Machine-learning estimates, not calculations

{"formula": "SiC", "sg": "P63mc", "case": "Fe migration by the interstitial mechanism, 4H, charge +3", "xc": "estimated HSE06", "migration barrier [eV]": 2.92}
{"formula": "tetragonal zirconia", "case": "V(Zr)-mediated Mn(Zr) diffusion, 1- charge state", "xc": "ML-r2SCAN", "migration barrier [eV]": 3.3}